These calculated values have been blurred a little, so none is exact

Crystal	Symmetry	System	Functional	Result
HfZrO4	Pc	F on O's site next to F on O's site, an ordered alloy	approximate HSE06 hybrid DFT	transition level below conduction band (+2/-2) 0.53 eV
HfO2	Pca2_1	nitrogen-strontium pair (NO–SrHf)	approximate HSE06 hybrid DFT	binding energy (positive if they attract) (N_O(+2) + Sr_Hf(-2) → N_O–Sr_Hf(0)) 1.54 eV